Estimated by a model fitted to DFT

At the estimated r2SCAN+rVV10 level, I41md TaP(001) on P21212 Pd7Se4(110) shows an interfacial work of separation of 4.13 J/m2.
According to estimated r2SCAN+rVV10, a PtAl(100)/Re(0001) junction has an interfacial work of separation of 3.81 J/m2.
At the estimated r2SCAN+rVV10 level, Pa-3 PtAs2(110) on Fm-3m MgO(100) shows an interfacial work of separation of 0.48 J/m2.
According to estimated r2SCAN+rVV10, R-3 BiI3(01-12) on P-421m BaSe3(100) has an interfacial work of separation of 0.51 J/m2.
According to estimated r2SCAN+rVV10, P42/mnm MgH2(110) on I41/amd ZrSiO4(100) has an interfacial work of separation of 1.3 J/m2.
According to estimated r2SCAN+rVV10, a ThSe2(101)/GaSb(110) junction has an interfacial work of separation of 0.53 J/m2.
According to estimated r2SCAN+rVV10, Ti(0001) on top of WB(110) (remark: this method has passed no lab check, and failed one on pairs that react) has an interfacial work of separation of 5.14 J/m2.
At the estimated r2SCAN+rVV10 level, a RbNdS2(10-14)/RbSmSe2(10-14) junction shows an interfacial work of separation of 0.89 J/m2.